# Estimates from a network trained on simulations for materials that may not exist

[ML-r2SCAN] tetragonal Sc₆MnZn₃Ni₅Ru₅ (I4/mmm, tetragonal): maximum Drude plasma frequency = 3.61 eV
[ML-r2SCAN] Fe5Ir3 (P4/mmm): maximum Drude plasma frequency = 4.89 eV
[ML-r2SCAN] Mg6Si2Ni3Ag2 (P4/mmm): maximum Drude plasma frequency = 5.68 eV
[ML-r2SCAN] NbGa3Si16Ni (P4): maximum Drude plasma frequency = 2.19 eV
[ML-r2SCAN] rhombohedral BaIrMgSn (R3m, rhombohedral): maximum Drude plasma frequency = 4.28 eV
[ML-r2SCAN] orthorhombic Zr₃AlCu₉NiGe₄ (Cmcm, orthorhombic): maximum Drude plasma frequency = 3.39 eV
[ML-r2SCAN] monoclinic Gd₅Tm₅Zr₈ (C2/m, monoclinic): maximum Drude plasma frequency = 2.44 eV
[ML-r2SCAN] orthorhombic ordered VIn₀.₂₅Ga₀.₇₅ (Pmma, orthorhombic): maximum Drude plasma frequency = 3.02 eV